# Values estimated by a neural network for materials that may not exist

Sc5Co2Rh (I4/mcm); ML-r2SCAN; D(EF): 0.73 per eV per atom
Hf2Rh5Sn (Pbam, #55); ML-r2SCAN; D(EF): 0.429 per eV per atom